Machine-learning estimates for materials that may not exist.

ML-DFT-r2SCAN run on Ta host with Li solute at T = 800 K finished: free energy change per solute atom on segregation from the bulk to grain boundaries = -0.89 eV